Machine-learning estimates, not calculations

{"formula": "orthorhombic BaPd(010)/cubic LuMg(111) interface", "xc": "estimated r²SCAN+rVV10", "work per unit area to separate the interface into two free surfaces [J m⁻²]": 1.56}